Estimates, from a fitted model

Each compound, then its ML-estimated formation energy [eV/atom]
Ge3Rh5 | -0.52
cobalt pernitride | 0.24
MgSeO4 | -1.67
AsSn2 | -0.10
ZnBi4Se7 | -0.39
Ga3B2N5 | -0.85
AuS5O14 | -1.13
Ag10Sn3 | -0.04
Mg3SbAs | -0.63
KAlS2 | -1.56
Ca0.75Ge0.25Cl2 | -2.24
K2AlFe2Ge2O9 | -2.15
PrFO | -4.16
Ca2CdN2 | -0.68
dihafnium nitride | -1.39
InPd3Br9 | -0.61
Mg54Si17 | -0.14
Cr4O11.06F0.94 | -1.66
La6Si3BiIO16 | -3.29
K3WO3N | -1.79
MnNb9 | -0.02
HfAl0.85Zn2.15 | -0.40
ZrRh0.4Zn2.6 | -0.47
lanthanum dichloride | -2.46
As0.35P0.65 | -0.04
Ag2Pt | -0.03
Cd3N | 0.21
Sc5Ge3 | -0.96
EuH | -0.53
strontium nitride | -0.70
Ga1.97Sn0.03O3 | -2.25
Ni51Sc14 | -0.41